Neural-network predictions:

At the ML-DFT (r2SCAN) level, BaSrMgW in No. 121 shows a ρ_calc of 4.75 g/cc.
According to ML-r2SCAN+rVV10, GdBi31O16Se31S in No. 99 has a ρ_calc of 8.39 g/cc.
According to ML-DFT (r2SCAN), ScMgZr2 in Pmm2 has a ρ_calc of 4.53 g/cc.
At the ML-DFT (PBEsol) level, SrGeAs2 in P212121 shows a ρ_calc of 5.06 g/cc.
According to ML-r2SCAN+rVV10, Sc2Hg6Ge3S15 in No. 164 has a ρ_calc of 5.34 g/cc.
At the ML-r2SCAN+rVV10 level, CoTaNb2Te6 in No. 63 shows a ρ_calc of 7.95 g/cc.
According to ML-DFT (r2SCAN), LaHf6Al3GaCu3N14 in No. 156 has a ρ_calc of 8.48 g/cc.
At the ML-DFT (r2SCAN) level, ZrPd2Ir2 in C2/m shows a ρ_calc of 14.8 g/cc.